Estimated by a model fitted to DFT

* Cmcm SrSn(111) on Pm-3n V3Si(110): ML-predicted r2SCAN+rVV10 work of separation W_sep 2.3 J m-2
* rutile-type RuO2 (100)/hexagonal Nb2GaC (10-10) interface: ML-predicted r2SCAN+rVV10 work of separation W_sep 2.7 J m-2